Neural-network predictions for materials that may not exist (not simulated directly):

| Crystal | Symmetry | Method | Resistivity times mean free path along best axis [×10⁻¹⁶ Ω m²] |
|---|---|---|---|
| MgScB4O8 | R3m | ML-DFT-r2SCAN | 63.0 |
| PtTeS | C2/m | ML-r2SCAN+rVV10 | 47.2 |
| Ba2Rh3Ir2B4 (barium rhodium iridium boride) | Fmmm | ML-DFT-r2SCAN | 18.2 |
| Y7Ru2Se2 (yttrium ruthenium selenide) | Imm2 | ML-DFT-r2SCAN | 38.3 |
| VIrZn2 | I4/mmm | ML-DFT-r2SCAN | 13.5 |
| Ce4Y11S22 | C2/m | ML-DFT-r2SCAN | 184 |
| Cr-Fe-Cu compound Cr3FeCu12 | P4/mmm | ML-DFT-r2SCAN | 11.7 |
| Sc2RhPtIn4 | Amm2 | ML-DFT-r2SCAN | 13.7 |
| YHfZrVC4 | I4/mmm | ML-DFT-r2SCAN | 25.1 |
| In2Zr2TiSb6 (indium zirconium titanium antimonide) | P3m1 | ML-DFT-r2SCAN | 27.0 |
| BaY3Cu6Sn7 | P6/mmm | ML-DFT-r2SCAN | 21.5 |
| Cr-Fe-Ir compound Cr2FeIr | P4/mmm | ML-DFT-r2SCAN | 8.2 |